- Rb3SO3F3 in R3: ML-r2SCAN shifted to the HSE06 gap estimated onset above band gap 1.139 eV
- AgNaPb2Cl6 in P1: ML-r2SCAN shifted to the HSE06 gap + SOC estimated onset above band gap 0.105 eV
- Be(NH3)2F2 in P21/c: ML-r2SCAN+rVV10 shifted to the HSE06 gap estimated onset above band gap 0.222 eV
- TlCu2FeF8 in P-1: ML-r2SCAN+U shifted to the HSE06 gap estimated onset above band gap 0.075 eV
- FrEuHV3O10 in C2: ML-r2SCAN+U shifted to the HSE06 gap estimated onset above band gap 0.063 eV
- C2H4Na2N2O6Te in P21/c: ML-r2SCAN+rVV10 shifted to the HSE06 gap estimated onset above band gap 0.072 eV
- Cu2SiS3 in Imm2: ML-r2SCAN shifted to the HSE06 gap estimated onset above band gap 0.218 eV
- Sr2MnHfS5 in Cmc2_1: ML-r2SCAN+rVV10 shifted to the HSE06 gap estimated onset above band gap 0.421 eV
- Ra2Ag5BiS6 in Pbam: ML-r2SCAN shifted to the HSE06 gap + SOC estimated onset above band gap 0.231 eV
- Ca3Bi2O6 in R-3m: ML-r2SCAN+rVV10 shifted to the HSE06 gap estimated onset above band gap 0.239 eV
- K6TiFe2NiGe2O12 in P-1: ML-r2SCAN+U shifted to the HSE06 gap estimated onset above band gap 0.360 eV
- Tl2WO6 in P4_2/mnm: ML-r2SCAN shifted to the HSE06 gap estimated onset above band gap 0.757 eV
- K2CaBr4 in Pbam: ML-r2SCAN+rVV10 shifted to the HSE06 gap estimated onset above band gap 0.106 eV
- MgP2 in Pna2_1: ML-r2SCAN shifted to the HSE06 gap estimated onset above band gap 0.291 eV
- Si5As2S3O12 in P-3m1: ML-r2SCAN shifted to the HSE06 gap estimated onset above band gap 0.175 eV
- Rb2SrCa2Pb5Se5S4 in C2/m: ML-r2SCAN+rVV10 shifted to the HSE06 gap estimated onset above band gap 0.314 eV
- Cs2PtO3 in P-62c: ML-r2SCAN+rVV10 shifted to the HSE06 gap estimated onset above band gap 0.046 eV
- Ag2Mo3O10 in C2/m: ML-r2SCAN shifted to the HSE06 gap estimated onset above band gap 0.098 eV
- indium tellurate (In2TeO6) in Pnnm: ML-r2SCAN shifted to the HSE06 gap estimated onset above band gap 0.648 eV
- LaAmO3 in Cm: ML-r2SCAN shifted to the HSE06 gap estimated onset above band gap 0.056 eV
- Na3MnGa3S8 in R-3m: ML-r2SCAN shifted to the HSE06 gap estimated onset above band gap 0.312 eV
- Rb3ReO5 in P-3: ML-r2SCAN shifted to the HSE06 gap estimated onset above band gap 0.060 eV
- GdAlSiO5 in Amm2: ML-r2SCAN shifted to the HSE06 gap estimated onset above band gap 0.164 eV
- ZrNbWN5 in P2_1: ML-r2SCAN shifted to the HSE06 gap estimated onset above band gap 0.323 eV